Machine-learning estimates, not calculations

surrogate r²SCAN+rVV10 gives Pbam Ru5Si3(010) on P63/mmc Ta2AlC(0001) a work of separation of 5.41 J/m².

surrogate r²SCAN+rVV10 predicts that In(110) [I4/mmm] on a TaSi2(10-10) [P6_422] substrate has a work of separation of 2.03 J/m².

surrogate r²SCAN+rVV10 predicts that P-6m2 MoC(11-20) on P4/nmm ThOTe(001) (remark: this method failed a lab check: work of separation) has a work of separation of 0.94 J/m².

surrogate r²SCAN+rVV10 gives I4/mmm Bi2O2Te(103) on R-3m KLuS2(10-14) a work of separation of 0.94 J/m².

surrogate r²SCAN+rVV10 predicts that LaS(100) [Fm-3m] on a Bi4Si3O12(110) [I-43d] substrate (remark: this method failed a lab check: work of separation) has a work of separation of 1.14 J/m².

surrogate r²SCAN+rVV10 predicts that an Au(111)/ZrN(110) (rock salt type) stack (remark: this method has passed no lab check, and failed one on pairs that react) has a work of separation of 2.88 J/m².

surrogate r²SCAN+rVV10 predicts that a TiAl(101)/Ta2C(01−11) (anti-CdI2 type) stack (remark: this method has passed no lab check, and failed one on pairs that react) has a work of separation of 3.86 J/m².

surrogate r²SCAN+rVV10 predicts that Bi12GeO20(110) [I23] on a HfO2(110) [Fm-3m] substrate has a work of separation of 1.51 J/m².

surrogate r²SCAN+rVV10 gives ScS(100) [Fm-3m] on a Rb2Se3(010) [Cmc2_1] substrate (remark: this method failed a lab check: work of separation) a work of separation of 0.52 J/m².

surrogate r²SCAN+rVV10 gives LaPd3(110) [Pm-3m] on a SrS(100) [Fm-3m] substrate (remark: this method failed a lab check: work of separation) a work of separation of 1.22 J/m².

surrogate r²SCAN+rVV10 predicts that Sb(0001) [R-3m] on a ZnS(10-10) [P6_3mc] [4H polytype] substrate (remark: this method failed a lab check: work of separation) has a work of separation of 0.3 J/m².

surrogate r²SCAN+rVV10 predicts that MgCl2(0001) [P-3m1] on an AgAlTe2(103) [I-42d] substrate has a work of separation of 0.15 J/m².